Machine-learning estimates, not calculations

HfO2, 0 state of vacancy-mediated Se_O (V_O partner), monoclinic by surrogate r2SCAN → diffusion barrier 3.37 eV
silicon, Mg on Si's site next to interstitial Mn by surrogate HSE06 → fixed-charge binding energy (q = -1) 1.53 eV
ZnTe, mobile interstitial Nb in charge state +3, zinc-blende by estimated HSE06 → migration barrier 1.48 eV
4H-SiC, one Ga atom in place of a host Si atom directly beside a single In atom replacing Si by surrogate HSE06 → binding energy for all-neutral constituents 0.27 eV
quartz (SiO2) (P3221), complex of Ga at a site normally held by Si and one C atom in an interstitial position at nearest-neighbour separation by ML-HSE06 → binding energy (positive if they attract) (Ga_Si(-1) + C_i(-2) → Ga_Si–C_i(-3)) -1.09 eV
wurtzite GaN (P63mc), complex of Te in place of one N atom and Ti on the Ga site by surrogate HSE06 (remark: shallow levels aren't counted) → (+2/+1) level measured from the valence band maximum 2.1 eV
β-Ga2O3 (C2/m), Ca substituting for Ga and an extra C atom between lattice sites side by side by ML-predicted HSE06 (remark: shallow levels aren't counted) → location of ε(+2/+1) above the valence band edge 0.32 eV
C, Hf_int [+4], diamond-cubic by estimated r2SCAN → activation energy for migration 2.96 eV
wurtzite AlN, nearest-neighbour configuration of one P atom in place of a host N atom and Sb substituting for Al by ML-estimated HSE06 → binding energy (attraction positive) for P_N(0) + Sb_Al(+1) → P_N–Sb_Al(+1) 0.7 eV
corundum (Al2O3), nearest-neighbor pair of a fluorine interstitial and rhenium on the aluminum site by ML-HSE06 → defect-pair binding energy for Re_Al(0) + F_i(-1) → Re_Al–F_i(-1) 0.46 eV
ZrO2, C_i^-2, tetragonal by ML-HSE06 → hopping barrier for long-range diffusion 1.59 eV